According to ML-r2SCAN meta-GGA, ScYMn2Si2C (Cm) has a predicted E_gap of 0.00 eV.

According to ML-r2SCAN meta-GGA, the (201) surface of LiCa₂Si₂ (P4/mbm) has a surface energy σ of 0.79 J m-2.

At the ML-RPBE level, the (011) surface of Ti6V3CdB5C5 (Amm2) shows a RPBE ΔE_ads(*H) of -0.79 eV.

At the ML-r²SCAN+rVV10 with HSE06 band edges level, CaO(100) covered by Au(100) (remark: this method failed a lab check) shows a Schottky barrier to the conduction band of 3.36 eV.

At the ML-r2SCAN meta-GGA level, La₆Ta₂MnRu₇ (P3m1) shows a predicted E_gap of 0.00 eV.

According to ML-r2SCAN meta-GGA, the (210) surface of Ca₃SbN (Pnma) (from the bulk band edges) has an ionisation energy of 2.61 eV.

According to ML-r²SCAN with HSE06 band edges, a vacant Se site (Vac_{Se}) in MgZn₄Se₄S (Imm2) (growth conditions most conducive to defect formation) (remark: further charges may be stable) has a defect formation energy with E_F halfway between the VBM and CBM of 2.07 eV.

According to ML-r²SCAN+rVV10, a-Al-Hf-Nb-O (cation ratio Al:Hf:Nb = 53:36:11) (remark: a learned potential made the glass) has a Young's modulus of 146 GPa.

At the ML-r²SCAN with HSE06 band edges level, Ge vacancy in NaIn2Ge3O8(OH) (P-1) (remark: further charges may be stable) shows a charge-state transition level (+1/0) referenced to the VBM of 1.63 eV.

At the ML-r²SCAN+D4 level, the (001) surface of Li₂GaAsSe₄ (P2₁) shows a surface energy σ of 0.26 J m-2.

According to ML-r2SCAN meta-GGA, PdSi on Cd2SeTe(110) has a γ_int of 0.68 J m-2.

According to ML-r2SCAN meta-GGA, Mg4Pt5Ga (P4/mmm) has a bulk modulus B of 146 GPa.

According to ML-r²SCAN+rVV10, amorphous Zn96Mo4 oxide (remark: a learned potential made the glass) has a formation energy relative to the pure elements of -1.59 eV/atom.

At the ML-r2SCAN meta-GGA level, KCd₂Zn₂P₃ (R3̄m) shows a predicted E_gap of 0.67 eV.

At the ML-r2SCAN meta-GGA level, a-Ge-Al-O (cation ratio Ge:Al = 93:7) (remark: a learned potential made the glass) shows an ε(0) of 5.72.

According to ML-r2SCAN meta-GGA, Mg₃Ti₂O₇ (P1̄) has a bulk modulus B of 151 GPa.